formula & symmetry & functional & L* (CIELAB colour) \\
\hline
NiCu4Au3 & I4/mmm & ML-r²SCAN & 85 \\
Sc2PdAu2 intermetallic & #71 & ML-r²SCAN & 72 \\
ScAg5Zn2 intermetallic & #69 & ML-r²SCAN & 83 \\
Ca3Zn2Bi4 intermetallic & #12 & ML-r2SCAN+rVV10 & 75 \\
Ag1 Al1 Au12 Cu3 Ni12 Pt3 & #1 & ML-r²SCAN & 82 \\
C1 S3 Te3 Y8 & #166 & ML-r²SCAN & 66 \\
Ga4 In1 La1 Pd8 Y1 Zn1 & #131 & ML-r²SCAN & 78 \\
Ti2MgAg2 intermetallic & #129 & ML-r²SCAN & 84 \\
La8Y12Mg3In intermetallic & #191 & ML-r²SCAN & 83 \\
ordered ZrV2Sb1.5P0.5 & #115 & ML-r²SCAN & 76 \\
ordered Y2Sn0.75Si0.25S & #166 & ML-r2SCAN+rVV10 & 68 \\
tantalum zinc nickel germanide (Ta8ZnNi3Ge4) & #63 & ML-r²SCAN & 76 \\
CaNi4Au8 & I4/mmm & ML-r²SCAN & 80 \\
Ga4Fe intermetallic & #139 & ML-r²SCAN & 83 \\
Ca5BeIn6 intermetallic & #71 & ML-r²SCAN & 82 \\
Sc6Ni16Si7 & Fm-3m & ML-r²SCAN & 77 \\
O1 Ti1 V4 & #216 & ML-r²SCAN & 83 \\
Sr3Tl2Ge4 & C2/m & ML-r²SCAN & 75 \\
MgZrSn2 intermetallic & #225 & ML-r²SCAN & 80 \\
Pt27Cu5 intermetallic & #139 & ML-r²SCAN & 89 \\
Ca1 Cu1 Ni1 Te1 & #38 & ML-r²SCAN & 70 \\
AcMg & P4/mmm & ML-r²SCAN & 82 \\
Ta3Mo2Os & P-3m1 & ML-r²SCAN & 80 \\
ZrTi12AlInAg2Sn3 & P4/mmm & ML-r²SCAN & 78 \\
palladium telluride (Pd3Te4) & #65 & ML-r2SCAN+rVV10 & 88 \\
NbRh2Pt intermetallic & #63 & ML-r²SCAN & 83 \\
Ti4Ga4Cu7Ag intermetallic & #123 & ML-r²SCAN & 72 \\
La2 Lu6 Pd2 Ru9 Si17 & #26 & ML-r²SCAN & 73 \\
Si2Te & I-42m & ML-r2SCAN+rVV10 & 66 \\
ScWMoB6 & Pbam & ML-r²SCAN & 76 \\
Cr2Pd2N & R-3m & ML-r²SCAN & 81 \\
Dy2Zn2Al intermetallic & #71 & ML-r²SCAN & 79 \\